Learned estimates of DFT results for real and hypothetical materials (not simulated directly):

Interstitial B in NaBaB9O15 (R3c) (in the growth that favours it most) was studied in ML-r2SCAN with HSE06 band edges (remark: further charges may be stable), where its defect formation energy E^f for a mid-gap Fermi level equals 3.44 eV. O on As's site in SiAs2Se4 (P42/m) (in the growth that favours it most) was studied in ML-r2SCAN+rVV10 with HSE06 band edges (remark: further charges may be stable), where its defect formation energy E^f for a mid-gap Fermi level equals 2.08 eV. Within ML-r2SCAN with HSE06 band edges, titanium substituting for tungsten in KTaW2Si6N12 (P-62m) (growth conditions giving the lowest defect formation energy) (remark: further charges may be stable) is found to have a defect formation energy E^f for a mid-gap Fermi level of 0.41 eV. Interstitial Ge in Ca3GeSe (Pm-3m) (in the growth that favours it most) was studied in ML-r2SCAN with HSE06 band edges (remark: further charges may be stable), where its defect formation energy E^f for a mid-gap Fermi level equals 2.16 eV. Lanthanum substituting for calcium in Sr6CaZr(BO3)6 (R-3) (growth conditions giving the lowest defect formation energy) was studied in ML-r2SCAN with HSE06 band edges (remark: further charges may be stable), where its defect formation energy E^f for a mid-gap Fermi level equals -0.49 eV. Interstitial oxygen in NaGaSiO4 (P63) (growth conditions giving the lowest defect formation energy) was studied in ML-r2SCAN with HSE06 band edges (remark: further charges may be stable), where its defect formation energy E^f for a mid-gap Fermi level equals 2.88 eV. Nitrogen substituting for oxygen in Ba4AgAuO6 (Cmcm) (growth conditions giving the lowest defect formation energy) was studied in ML-r2SCAN with HSE06 band edges (remark: further charges may be stable), where its defect formation energy E^f for a mid-gap Fermi level equals 4.17 eV. Eu on Sb's site in ScSbTe3 (Pnma) (in the growth that favours it most) was studied in ML-r2SCAN+rVV10 with HSE06 band edges (remark: further charges may be stable), where its defect formation energy E^f for a mid-gap Fermi level equals 0.23 eV.